A fitted model's guesses for materials that may not exist

[ML-r²SCAN+rVV10] amorphous Ge–Sb–Te (19 at.% Ge, 13 at.% Sb and 68 at.% Te) (remark: a learned potential made the glass): average nearest-neighbor bond length = 2.77 Å
[ML-r²SCAN+rVV10] amorphous Hf0.74P0.26Ox (remark: a learned potential made the glass): average nearest-neighbor bond length = 2.00 Å
[ML-r²SCAN+rVV10] amorphous Hf96Ir4 oxide (remark: a learned potential made the glass): average nearest-neighbor bond length = 2.11 Å
[ML-DFT-r2SCAN] amorphous Co–B–C (50 at.% Co, 32 at.% B and 18 at.% C) (remark: a learned potential made the glass): average nearest-neighbor bond length = 2.23 Å
[ML-r²SCAN+rVV10] amorphous La0.37Na0.33Al0.3Ox (remark: a learned potential made the glass): average nearest-neighbor bond length = 2.29 Å
[ML-r²SCAN+rVV10] amorphous N69B15Bi12Nb4 oxide (remark: a learned potential made the glass): average nearest-neighbor bond length = 1.84 Å
[ML-r²SCAN+rVV10] amorphous Si53H47 at 1.923 g/cm³ (remark: a learned potential made the glass): average nearest-neighbor bond length = 2.32 Å
[ML-r²SCAN+rVV10] amorphous Pb63Ga37 oxide (remark: a learned potential made the glass): average nearest-neighbor bond length = 2.19 Å
[ML-r²SCAN+rVV10] amorphous Si-Hf-Ge-O-N (cation ratio Si:Hf:Ge = 46:44:10, N/(N+O) = 0.15) (remark: a learned potential made the glass): average nearest-neighbor bond length = 1.91 Å
[ML-r²SCAN+rVV10] amorphous Ge52Se48 (remark: a learned potential made the glass): average nearest-neighbor bond length = 2.49 Å
[ML-r²SCAN+rVV10] amorphous Ge–Te–Se (29 at.% Ge, 30 at.% Te and 41 at.% Se) (remark: a learned potential made the glass): average nearest-neighbor bond length = 2.49 Å
[ML-r²SCAN+rVV10] amorphous Zn0.39Ge0.29W0.22Ti0.1Ox (remark: a learned potential made the glass): average nearest-neighbor bond length = 1.88 Å
[ML-r²SCAN+rVV10] amorphous Ge–Sb–Se–S (9 at.% Ge, 38 at.% Sb, 6 at.% Se and 47 at.% S) (remark: a learned potential made the glass): average nearest-neighbor bond length = 2.50 Å
[ML-r²SCAN+rVV10] amorphous Hf49Si32Mg13Ti6 oxide (remark: a learned potential made the glass): average nearest-neighbor bond length = 1.97 Å
[ML-r²SCAN+rVV10] amorphous In–Si–Sb (10 at.% In, 72 at.% Si and 18 at.% Sb) (remark: a learned potential made the glass): average nearest-neighbor bond length = 2.55 Å
[ML-r²SCAN+rVV10] amorphous Ta0.56Te0.44Ox (remark: a learned potential made the glass): average nearest-neighbor bond length = 1.96 Å
[ML-r²SCAN+rVV10] amorphous Zn67Al28Sn5 oxide (remark: a learned potential made the glass): average nearest-neighbor bond length = 1.93 Å
[ML-r²SCAN+rVV10] amorphous Ga55La27Fe18 oxide (remark: a learned potential made the glass): average nearest-neighbor bond length = 2.14 Å
[ML-r²SCAN+rVV10] amorphous Sc65Zn27Sn8 oxide (remark: a learned potential made the glass): average nearest-neighbor bond length = 2.07 Å
[ML-r²SCAN+rVV10] amorphous Ge–Si–Te (3 at.% Ge, 5 at.% Si and 92 at.% Te) (remark: a learned potential made the glass): average nearest-neighbor bond length = 2.78 Å
[ML-r²SCAN+rVV10] amorphous InGaHfOx (In:Ga:Hf = 77:18:5) (remark: a learned potential made the glass): average nearest-neighbor bond length = 2.12 Å
[ML-r²SCAN+rVV10] amorphous Ti0.66Zr0.27Al0.07Ox (remark: a learned potential made the glass): average nearest-neighbor bond length = 2.00 Å
[ML-DFT-r2SCAN] amorphous cobalt-zirconium (60 at.% Co and 40 at.% Zr) (remark: a learned potential made the glass): average nearest-neighbor bond length = 2.79 Å
[ML-r²SCAN+rVV10] amorphous phosphorus tantalum oxide (Ta/(P+Ta) = 0.04) (remark: a learned potential made the glass): average nearest-neighbor bond length = 1.62 Å
[ML-DFT-r2SCAN] amorphous Co–Zr–Si (79 at.% Co, 12 at.% Zr and 9 at.% Si) (remark: a learned potential made the glass): average nearest-neighbor bond length = 2.59 Å
[ML-r²SCAN+rVV10] amorphous C60H24Si11Al5 at 2.760 g/cm³ (remark: a learned potential made the glass): average nearest-neighbor bond length = 1.68 Å
[ML-r²SCAN+rVV10] amorphous Ge37As15Zn18Te30 (remark: a learned potential made the glass): average nearest-neighbor bond length = 2.57 Å
[ML-r²SCAN+rVV10] amorphous gallium indium boron oxide (In/(Ga+In+B) = 0.35, B/(Ga+In+B) = 0.24) (remark: a learned potential made the glass): average nearest-neighbor bond length = 1.93 Å
[ML-r²SCAN+rVV10] amorphous zinc calcium oxide (Ca/(Zn+Ca) = 0.14) (remark: a learned potential made the glass): average nearest-neighbor bond length = 2.05 Å
[ML-r²SCAN+rVV10] amorphous titanium hafnium oxide (Hf/(Ti+Hf) = 0.43) (remark: a learned potential made the glass): average nearest-neighbor bond length = 2.02 Å
[ML-DFT-r2SCAN] amorphous Fe65Co31B4 (remark: a learned potential made the glass): average nearest-neighbor bond length = 2.54 Å
[ML-r²SCAN+rVV10] amorphous C91B5N4 at 3.338 g/cm³ (remark: a learned potential made the glass): average nearest-neighbor bond length = 1.53 Å